Machine-learning estimates, not calculations

At the ML-HSE06 level, an interstitial N atom and Ba at a site normally held by Hf side by side in baddeleyite-type HfO2 (remark: shallow levels aren't counted) shows a E(+3/+1) − E_VBM of 0.85 eV.